These calculated values have been blurred a little, so none is exact

{"formula": "alpha-Al2O3", "sg": "R-3c", "case": "extra, interstitial hydrogen atom beside a Zr_Al substitution", "xc": "approximate HSE06", "energy lowering upon pairing, Zr_Al(+1) + H_i(+1) → Zr_Al–H_i(+2) [eV]": -0.23}
{"formula": "monoclinic HfO2", "sg": "P21/c", "case": "S_O-W_Hf pair", "xc": "approximate HSE06", "remark": "a level of S_O–W_Hf may be missing", "stabilization energy of the pair in S_O(0) + W_Hf(+1) → S_O–W_Hf(+1) [eV]": 0.64}
{"formula": "germanium", "case": "B substituting for Ge and Bi substituting for Ge side by side", "xc": "approximate HSE06", "neutral binding energy [eV]": 1}
{"formula": "monoclinic Ga2O3", "case": "indium in place of one gallium atom paired with a Sn_Ga substitution", "xc": "approximate HSE06", "binding energy with the Fermi level at the host's own trapped hole's level [eV]": -0.11}
{"formula": "α-quartz SiO2", "case": "C on O's site next to Mg on Si's site", "xc": "approximate HSE06", "pair binding energy at total charge -1 [eV]": 2.14}
{"formula": "wurtzite AlN", "case": "vacancy left by a missing Al atom as a nearest neighbour of the Sc-on-Al substitution", "xc": "approximate HSE06", "remark": "Sc_Al–v_Al can rearrange into a lower defect; v_Al can rearrange into a lower defect", "fixed-charge binding energy (q = -3) [eV]": 0.28}
{"formula": "rutile GeO2", "case": "Si on the Ge site beside a Si_Ge substitution", "xc": "approximate HSE06", "equilibrium binding energy at the valence band's top [eV]": 0.3}
{"formula": "monoclinic ZrO2", "sg": "P21/c", "case": "N at an O site paired with Si in place of one Zr atom", "xc": "approximate HSE06", "remark": "N_O–Si_Zr(+5) can rearrange into a lower defect; N_O–Si_Zr(+5) may not be converged", "stabilization energy of the pair in N_O(+5) + Si_Zr(0) → N_O–Si_Zr(+5) [eV]": 2.43}